These calculated values have been blurred a little, so none is exact

| Formula | Symmetry | Case | Theory | Result |
|---|---|---|---|---|
| C | Fd-3m | S on C's site next to Sn on C's site | approximate HSE06 | E$_{bind}$ (Fermi energy at mid-gap, positive if bound) -0.42 eV |
| alpha-Al$_{2}$O$_{3}$ | R-3c | complex formed by a substitutional magnesium impurity at the aluminum site and a substitutional carbon impurity at the aluminum site | approximate HSE06 | E$_{bind}$ ((C$_{Al}$–Mg$_{Al}$)$^{×}$ from C$_{Al}^{•}$ + Mg$_{Al}$′, positive if bound) 0.8 eV |
| Si | - | complex formed by substitutional carbon and substitutional arsenic | approximate HSE06 | E$_{bind}$ (neutral defects, positive if bound) 0.3 eV |
| monoclinic ZrO$_{2}$ | P2$_{1}$/c | complex formed by a substitutional nitrogen impurity at the oxygen site and a substitutional lanthanum impurity at the zirconium site | approximate HSE06 | E$_{bind}$ ((La$_{Zr}$–N$_{O}$)$^{•••}$ from La$_{Zr}$′ + N$_{O}^{••••}$, positive if bound) 1.11 eV |